Machine-learning estimates, not calculations

compound  symmetry  system  theory  result
ordered Hf₀.₅Zr₀.₅O₂  Pc  N_O–Oᵢ complex, chemically ordered alloy  estimated HSE06  association energy for N_O′ + Oᵢ′′ ⇌ (N_O–Oᵢ)′′′ (> 0 is attractive) -0.02 eV
α-quartz SiO2  P3221  interstitial Cu next to interstitial F  estimated HSE06  association energy for Cuᵢ′ + Fᵢ′ ⇌ (Cuᵢ–Fᵢ)′′ (> 0 is attractive) -0.33 eV